Machine-learning estimates for real and hypothetical materials (not first-principles results).

We ran ML-r2SCAN on ZrOs on c-BN(110) and found that its specific interface energy γi is 3.1 J/m^2.
We ran ML-r2SCAN on ScAu/AlGaAs₂(110) and found that its specific interface energy γi is 0.1 J/m^2.
We ran ML-r2SCAN on AuGa₂/CdS(000-1) and found that its specific interface energy γi is 0.4 J/m^2.
When LaOs₂/AlGaAs₂(001) is calculated with ML-r2SCAN, the specific interface energy γi is -1.0 J/m^2.